Calculated results with some random noise added

Hf0.5Zr0.5O2 in hafnia's polar orthorhombic form, with Hf and Zr in alternate (001) planes, one Y atom in place of a host Hf atom directly beside one Y atom in place of a host Hf atom | approximate HSE06 (remark: the host may rearrange around Y_Hf–Y_Hf(+2); the host may rearrange around Y_Hf–Y_Hf(+1)) | ε(+2/+1) above the valence band maximum 0.83 eV
beta-Ga2O3, 1NN complex of Ca occupying one Ga site with an empty O lattice site | approximate HSE06 | thermodynamic +2/+1 level above the valence band 0.18 eV